Machine-learning estimates, not calculations

When ZrRu(110)/TaRu(110) is calculated with surrogate r2SCAN+rVV10, the work per unit area to separate the interface into two free surfaces is 4.7 J/m².
We ran surrogate r2SCAN+rVV10 on TiS₂(0001)/cubic C(111) and found that its work per unit area to separate the interface into two free surfaces is 1.5 J/m².
When ZnSnF₆(01-12)/Cs₂PtC₂(10-10) is calculated with surrogate r2SCAN+rVV10, the work per unit area to separate the interface into two free surfaces is 0.7 J/m².
We ran surrogate r2SCAN+rVV10 on V₈N(100)/RuAl(110) and found that its work per unit area to separate the interface into two free surfaces is 6.1 J/m².
When CuZn(110) on a NbC(110) substrate is calculated with surrogate r2SCAN+rVV10 (remark: this method has passed no lab check, and failed one on pairs that react), the reversible work per unit area to separate the interface into two free surfaces is 3 J/m².
When rhombohedral Al₂O₃(01-12)/Sr₂Ge(100) is calculated with surrogate r2SCAN+rVV10, the work per unit area to separate the interface into two free surfaces is 1 J/m².
We ran surrogate r2SCAN+rVV10 on SrBi₂O₄(100)/CuInTe₂(110) and found that its work per unit area to separate the interface into two free surfaces is 0.4 J/m².
We ran surrogate r2SCAN+rVV10 on NdCd(100)/PtSe₂(0001) and found that its work per unit area to separate the interface into two free surfaces is 2.4 J/m².
When P4/nmm TaMoN(001) on Fm-3m Co2MnGa(100) is calculated with surrogate r2SCAN+rVV10, the work per unit area to separate the interface into two free surfaces is 2.9 J/m².
We ran surrogate r2SCAN+rVV10 on MoSe₂(0001)/hexagonal ZnS(10-10) and found that its work per unit area to separate the interface into two free surfaces is 0.2 J/m².
When Ta₄AlC₃(0001)/LaZn₅(0001) is calculated with surrogate r2SCAN+rVV10, the work per unit area to separate the interface into two free surfaces is 4 J/m².
We ran surrogate r2SCAN+rVV10 on BiSe₂(100)/AlInAs₂(112) [zincblende (110)] and found that its work per unit area to separate the interface into two free surfaces is 0.9 J/m².